Estimated by a model fitted to DFT

1. 4H-SiC (P63mc), O on C's site next to interstitial Mn: ML-DFT-HSE06 binding energy (positive if they attract) (O_C(+1) + Mn_i(0) → O_C–Mn_i(+1)) 1.79 eV